Estimated by a model fitted to DFT

{"compound": "α-Al2O3", "space_group": "R-3c", "system": "Be on Al's site next to Sn on Al's site", "method": "ML-HSE", "remark": "shallow levels aren't counted", "transition level above valence band (0/-2) [eV]": 6.26}
{"compound": "3C-SiC", "system": "diffusion of interstitial indium, q = +1", "method": "surrogate r²SCAN", "migration barrier [eV]": 2.43}
{"compound": "monoclinic HfO2", "space_group": "P21/c, #14", "system": "arsenic-tantalum pair (As_O–Ta_Hf)", "method": "ML-estimated HSE", "remark": "shallow levels aren't counted", "transition level above valence band (-1/-2) [eV]": 5.24}